Rough figures, taken from calculations and perturbed at random

{"compound": "monoclinic ZrO2", "system": "nearest-neighbor pair of Y on the Zr site and a Ti_Zr substitution", "method": "approximate HSE06", "association energy for Ti_Zr(-1) + Y_Zr(-1) → Ti_Zr–Y_Zr(-2) [eV]": -0.18}